Surrogate-model predictions

Task: estimate the surrogate HSE06 result for one La atom in place of a host Hf atom immediately neighbouring the Hf vacancy in polar orthorhombic HfO2.
Answer: binding energy for La_Hf(0) + v_Hf(0) → La_Hf–v_Hf(0) 1.28 eV

Task: estimate the ML-predicted HSE06 result for the nearest-neighbour configuration of the V_Si defect and a single P atom replacing Si in 4H-SiC.
Answer: binding energy (positive if they attract) (P_Si(+1) + v_Si(-4) → P_Si–v_Si(-3)) 1.92 eV

Q: What does ML-HSE06 give for the nearest-neighbour configuration of one O atom in place of a host N atom and a single Ta atom replacing Si in β-Si3N4?
A: The binding energy (Fermi level at mid-gap) is -0.01 eV.

Task: estimate the ML-estimated HSE06 result for the Nb_Zr substitutional defect and Ba occupying one Zr site side by side in monoclinic ZrO2.
Answer: energy released by the reaction Ba_Zr(-2) + Nb_Zr(-1) → Ba_Zr–Nb_Zr(-3) -0.23 eV

Q: What does ML-HSE06 give for a complex of substitutional La on the Ga sublattice and Ti on the Ga site in β-Ga2O3?
A: The complex binding energy with E_F at mid-gap is 0.2 eV.

Task: estimate the surrogate HSE06 result for the nearest-neighbour pair of Te on the N sublattice and C substituting for N in wurtzite AlN (space group P63mc).
Answer: binding energy for C_N(+1) + Te_N(+2) → C_N–Te_N(+3) 1.18 eV

Task: estimate the estimated HSE06 result for an extra Cu atom between lattice sites with the Ba_Si substitutional defect as its nearest neighbour in α-quartz SiO2.
Answer: complex binding energy with E_F at the conduction band's bottom -0.18 eV

Task: estimate the ML-predicted HSE06 result for an arsenic atom occupying an oxygen site next to a Cu_i interstitial in sapphire (Al2O3).
Answer: binding energy (positive if they attract) (As_O(+2) + Cu_i(+2) → As_O–Cu_i(+4)) -0.53 eV

Q: What does ML-predicted HSE06 give for P on the Zn site beside Li on the Zn site in InGaZnO4 (space group P2/m) (an ordered alloy)?
A: The binding energy (positive if they attract) (Li_Zn(-1) + P_Zn(+3) → Li_Zn–P_Zn(+2)) is 1.26 eV.

Q: What does surrogate HSE06 give for B on Ga's site next to interstitial Ni in CuAu-I ordered InGaAs2 (space group P-4m2) (an ordered alloy)?
A: The binding energy (positive if they attract) (B_Ga(0) + Ni_i(0) → B_Ga–Ni_i(0)) is 0.17 eV.

Task: estimate the ML-estimated HSE06 result for Ga on In's site next to Sn on In's site in zinc-blende InP.
Answer: binding energy (attraction positive) for Ga_In(0) + Sn_In(+1) → Ga_In–Sn_In(+1) 0 eV

Q: What does surrogate HSE06 give for one K atom in an interstitial position adjacent to a single N interstitial in wurtzite GaN?
A: The energy gain upon K_i(+1) + N_i(0) → K_i–N_i(+1) is 0.45 eV.

Q: What does estimated HSE06 give for Cu occupying one Ga site with Zr substituting for Ga as its nearest neighbour in zinc-blende GaAs?
A: The binding energy (positive if they attract) (Cu_Ga(-2) + Zr_Ga(+1) → Cu_Ga–Zr_Ga(-1)) is 0.64 eV.

Q: What does estimated HSE06 give for Ni on Mo's site next to interstitial F in 2H-MoS2?
A: The E_B (neutral) is 0.21 eV.

Task: estimate the ML-estimated HSE06 result for Be in place of one In atom next to a H_i interstitial in bixbyite In2O3.
Answer: binding energy of the pair in charge state 0 1.11 eV

Q: What does surrogate HSE06 give for a nearest-neighbor pair of a Mn_i interstitial and a Sn atom occupying a Zn site in wurtzite ZnO?
A: The defect-pair binding energy for Sn_Zn(+1) + Mn_i(0) → Sn_Zn–Mn_i(+1) is 0.56 eV.

Q: What does estimated HSE06 give for Hf on Ga's site next to interstitial Li in zinc-blende GaSb (space group F-43m)?
A: The binding energy of the complex formed via Hf_Ga(+1) + Li_i(+1) → Hf_Ga–Li_i(+2) is -0.18 eV.

Q: What does ML-estimated HSE06 hybrid DFT give for substitutional K paired with an interstitial vanadium atom in Si (elemental silicon)?
A: The binding energy (positive if they attract) (Fermi level at the conduction band's bottom) is 1.73 eV.

Q: What does ML-HSE06 give for a nearest-neighbor pair of selenium in place of one sulfur atom and antimony in place of one tungsten atom in bulk 2H-WS2?
A: The neutral binding energy is -0.11 eV.

Task: estimate the ML-HSE06 result for a F_O substitution paired with Li replacing a Sc atom in bixbyite Sc2O3.
Answer: binding energy (positive if they attract) (F_O(+1) + Li_Sc(0) → F_O–Li_Sc(+1)) 0.56 eV

Q: What does ML-estimated HSE06 give for the Mn_B substitutional defect and an extra Mn atom between lattice sites on neighbouring sites in BN (space group F-43m)?
A: The association energy for Mn_B(-1) + Mn_i(+1) → Mn_B–Mn_i(0) is 2.47 eV.

Task: estimate the estimated HSE06 result for the N interstitial and Ti on the Hf sublattice side by side in Hf0.5Zr0.5O2 in hafnia's polar orthorhombic form, with Hf and Zr in alternate (001) planes.
Answer: binding energy evaluated at mid-gap 0.36 eV

Q: What does ML-estimated HSE06 give for the nearest-neighbour configuration of a single Sn atom replacing Ti and P occupying one O site in anatase TiO2?
A: The pair binding energy (P_O(-1) + Sn_Ti(0) → P_O–Sn_Ti(-1)) is 0.17 eV.

Q: What does ML-estimated HSE06 give for In on the Mg sublattice in the first coordination shell of F substituting for O in rock-salt MgO?
A: The binding energy evaluated at mid-gap is -0.64 eV.